Estimated by a model fitted to DFT

Pm-3m Cu3Au (110) grown on F-43m ZrCoBi (110) was studied in ML-predicted r2SCAN+rVV10 (remark: this method failed a lab check: work of separation), where its work of separation equals 2.3 J m⁻². Within ML-predicted r2SCAN+rVV10, Fm-3m HfO2(111) on P42/mnm TiO2(110) is found to have a work of separation of 0.6 J m⁻². Within ML-predicted r2SCAN+rVV10, I4/mmm Ba4Sb2O (001) grown on Pnma CaTiO3 (010) is found to have a work of separation of 1 J m⁻². Within ML-predicted r2SCAN+rVV10, P63/mmc Nb2AlC (0001) grown on I-42d CuGaS2 (101) (remark: this method failed a lab check: work of separation) is found to have a work of separation of 3 J m⁻². Pnma PtSi(100) on Immm Na2PtO2(011) was studied in ML-predicted r2SCAN+rVV10 (remark: this method failed a lab check: work of separation), where its work of separation equals 1.2 J m⁻². Within ML-predicted r2SCAN+rVV10, Fm-3m PaN (100) grown on Pnnm Zr2Se (110) is found to have a work of separation of 2.7 J m⁻². Fd-3m Y2Ti2O7 (110) grown on Fm-3m Rb2Te (110) was studied in ML-predicted r2SCAN+rVV10, where its work of separation equals 0.5 J m⁻². Within ML-predicted r2SCAN+rVV10, Imm2 Cu2GeTe3 (010) grown on Pnma LaInO3 (001) (remark: this method failed a lab check: work of separation) is found to have a work of separation of 1 J m⁻². P-43m Cu3NbS4 (110) grown on Pnma YF3 (010) was studied in ML-predicted r2SCAN+rVV10, where its work of separation equals 0.5 J m⁻². Fm-3m Th(100) on C2/c Nb2O5(001) was studied in ML-predicted r2SCAN+rVV10 (remark: this method failed a lab check: work of separation), where its work of separation equals 2.6 J m⁻². Within ML-predicted r2SCAN+rVV10, P-6m2 WN (10-10) grown on Pm-3m ZrIr3 (111) is found to have a work of separation of 2.6 J m⁻². Within ML-predicted r2SCAN+rVV10, Pm-3m TmTl(100) on Fm-3m HfN(100) is found to have a work of separation of 2.2 J m⁻².